Estimates, from a fitted model

For each compound: ML-estimated band gap [electron volts]; ML-estimated volume per atom [Å³]; ML-estimated shear modulus [GPa]
Ba2AsHCl2 1.85 27.9 16.2
Cu2Ge4MnP10Zn3 1.23 19.00 44.7
F-43m Zn0.9Ga0.1Se 2.52 22.8 28.1
Bi2Cl8O7 2.67 22.4 8.3
Cs2Cd0.4Zn0.6Bi2S5 1.76 30.1 13.3
LaScS3 2.20 22.4 37.5
Rb1.8Cs0.2N3I 4.50 27.1 8.0
Ba3CoFe4HoO12 1.86 13.34 55
H10C3.6Si0.4N8O3 4.96 9.17 7.1
Hf0.54Ti0.46Se2 0.34 23.2 23.6
Ba2NiO7Si2 4.76 14.64 44.1
Ce2O13S2Te2 3.55 14.64 26.7
Sm3TiO7 3.47 13.68 76
P-42m Cu1.222Ga5.187Se7.531Te0.06 1.67 23.4 26.7
Si0.8Sn0.2 0.79 22.5 51
O3SeZn4 2.43 14.26 37.5
EuLi2S4Si 2.68 20.2 25.5
CaN2SrZn 1.89 17.31 44.6
KO9P3Sr 7.60 14.47 24.8
Al0.6Ga0.4Sb 1.31 28.8 31.4
GePr2S5 2.38 22.8 30.1
Cs0.99K0.01LaS2 3.80 32.4 21.7
Sr0.84Pb0.16Se 2.33 29.8 27.9
MgO3Zr 5.97 11.21 93